Estimated by a model fitted to DFT

* hexagonal Mg(101̄0) grown on hexagonal Ta₅N₆(0001): surrogate r2SCAN+rVV10 interfacial work of separation 2.09 J/m2
* I4/mmm BaO2(001) on P-3m1 MgO2H2(0001): surrogate r2SCAN+rVV10 interfacial work of separation 0.46 J/m2
* P63/mmc Ti2AlN(0001) on 4H SiC(10-10): surrogate r2SCAN+rVV10 (remark: this method failed a lab check: work of separation) interfacial work of separation 4.6 J/m2
* CrSi2-type TaGe₂(101̄0) grown on orthorhombic Ag₂GeO₃(001): surrogate r2SCAN+rVV10 (remark: this method failed a lab check: work of separation) interfacial work of separation 2.46 J/m2
* monoclinic LaNbO₄(221̄) grown on wolframite-type ZnWO₄(110): surrogate r2SCAN+rVV10 interfacial work of separation 1.21 J/m2
* tetragonal CuMnAs(001) grown on hexagonal LaCu₂(0001): surrogate r2SCAN+rVV10 interfacial work of separation 2.91 J/m2
* Cu(001)/SiO₂(110) (rutile structure): surrogate r2SCAN+rVV10 (remark: this method failed a lab check: a work of adhesion's change between two substrates) interfacial work of separation 0.93 J/m2
* CsCl-type TiTc(100) grown on cubic Si(100): surrogate r2SCAN+rVV10 (remark: this method failed a lab check: work of separation) interfacial work of separation 5.2 J/m2
* hexagonal Be(0001) grown on cubic Cu₃Au(100): surrogate r2SCAN+rVV10 interfacial work of separation 3.54 J/m2
* P63/mcm Y5Si3(10-10) on Fm-3m ZrO2(110): surrogate r2SCAN+rVV10 (remark: this method failed a lab check: work of separation) interfacial work of separation 2.79 J/m2
* MgCu2-type ZrW₂(100) grown on Fe2P-type Pd₂Si(101̄0): surrogate r2SCAN+rVV10 interfacial work of separation 4.52 J/m2
* monoclinic Co₂Al₉(011) grown on α-Tl(0001): surrogate r2SCAN+rVV10 interfacial work of separation 1.29 J/m2
* FeSi-type PdGa(110) grown on sulvanite-type Cu₃TaTe₄(110): surrogate r2SCAN+rVV10 (remark: this method failed a lab check: work of separation) interfacial work of separation 1.24 J/m2
* trigonal Ti₂O(101̄0) grown on P-AuBr(001): surrogate r2SCAN+rVV10 (remark: this method failed a lab check: work of separation) interfacial work of separation 2.18 J/m2
* body-centered cubic V(110) grown on orthorhombic Cu₂ZnSiS₄(010): surrogate r2SCAN+rVV10 (remark: this method failed a lab check: work of separation) interfacial work of separation 2 J/m2
* orthorhombic LaRh(001) grown on 3C-Ag(111): surrogate r2SCAN+rVV10 interfacial work of separation 1.9 J/m2
* RuAl(110) on Sn-ended SrSnO3(010) (orthorhombic perovskite structure): surrogate r2SCAN+rVV10 (remark: this method failed a lab check: a work of adhesion's change between two substrates) interfacial work of separation 2.43 J/m2
* F-43m BN(110) on Fdd2 PtF4(110): surrogate r2SCAN+rVV10 interfacial work of separation 0.88 J/m2
* La(111)/SiO₂(110) (rutile structure): surrogate r2SCAN+rVV10 (remark: this method failed a lab check: a work of adhesion's change between two substrates) interfacial work of separation 1.65 J/m2
* cubic NiMnSb(111) grown on β-ThCl₄(101): surrogate r2SCAN+rVV10 (remark: this method failed a lab check: work of separation) interfacial work of separation 0.74 J/m2
* Pnma NiSi(011) on P-6m2 WC(10-10): surrogate r2SCAN+rVV10 interfacial work of separation 3.08 J/m2
* hexagonal Ta₄AlC₃(0001) grown on tetragonal CdGeAs₂(100): surrogate r2SCAN+rVV10 (remark: this method failed a lab check: work of separation) interfacial work of separation 2.97 J/m2
* body-centered cubic Mo(100) grown on orthorhombic Ti₉Se₂(100): surrogate r2SCAN+rVV10 interfacial work of separation 5.31 J/m2
* orthorhombic PdSi(101) grown on hexagonal LiPd(101̄1): surrogate r2SCAN+rVV10 interfacial work of separation 2.47 J/m2